Estimated by a model fitted to DFT

Crystal, Functional, Remark, Work of separation [J/m²]
body-centered tetragonal In(001)/orthorhombic YF3(010) stack, surrogate r2SCAN+rVV10, this method failed a lab check: work of separation, 0.26
P6/mmm MgB2(10-11) on Pm-3m PdCu3(111), surrogate r2SCAN+rVV10, -, 3.1
tetragonal MgSiAs2(110)/orthorhombic Ca3VN3(001) stack, surrogate r2SCAN+rVV10, -, 1.61
P63/mmc Mg(10-11) on Cmcm TaB(010), surrogate r2SCAN+rVV10, -, 3.27
orthorhombic Ru2Si(100)/cubic SrO(100) stack, surrogate r2SCAN+rVV10, this method failed a lab check: work of separation, 1.7
orthorhombic PtGe2(110)/tetragonal TiAl(001) stack, surrogate r2SCAN+rVV10, -, 3.74
olivine-type BeAl2O4(010)/tetragonal TeO2(101) stack, surrogate r2SCAN+rVV10, -, 1.14
P63/mmc Nb2AlC(0001) on Cmmm Ta5B6(010), surrogate r2SCAN+rVV10, -, 6.3
P63/mmc Ti(10-11) on Fd-3m YIr2(100), surrogate r2SCAN+rVV10, -, 4.92
trigonal HfSe2(0001)/trirutile MgSb2O6(001) stack, surrogate r2SCAN+rVV10, -, 0.32
C15 LuIr2(100)/spinel MgIn2S4(100) stack, surrogate r2SCAN+rVV10, this method failed a lab check: work of separation, 2.6
Mo(110) on ZrO2(100) (polar orthorhombic hafnia structure), surrogate r2SCAN+rVV10, this method failed a lab check: a work of adhesion's change between two substrates, 2.24
Pb(001) in contact with rutile-structured SiO2(110), surrogate r2SCAN+rVV10, this method failed a lab check: a work of adhesion's change between two substrates, 0.5
P6422 TaSi2(0001) on Fm-3m AcH2(110), surrogate r2SCAN+rVV10, -, 1.93
Pm-3m YPt3(100) on Pbcm CaNb2O4(100), surrogate r2SCAN+rVV10, this method failed a lab check: work of separation, 2.32
tetragonal ZrSiSe(001)/L12 VRh3(100) stack, surrogate r2SCAN+rVV10, -, 2.46
cubic YP(100)/orthorhombic ScAlN2(110) [wurtzite (10-10)] stack, surrogate r2SCAN+rVV10, this method failed a lab check: work of separation, 1.18
monoclinic TaAs2(20-1)/hexagonal LaCu2(10-11) stack, surrogate r2SCAN+rVV10, -, 2.51
hexagonal WC(11-20)/cubic RbBr(110) stack, surrogate r2SCAN+rVV10, this method failed a lab check: work of separation, 0.72
pyrite-type PdSb2(100)/cubic BaMoO3(100) stack, surrogate r2SCAN+rVV10, -, 1.04
C15 ScNi2(110)/hexagonal PtSn(10-10) stack, surrogate r2SCAN+rVV10, -, 2.95
hexagonal TaB2(0001)/fcc Al(110) stack, surrogate r2SCAN+rVV10, -, 3.89
hexagonal Co(0001)/cubic LuRh2(111) stack, surrogate r2SCAN+rVV10, -, 3.65
P63/mmc TlInS2(10-10) on P63mc MgTe(11-20), surrogate r2SCAN+rVV10, -, 0.34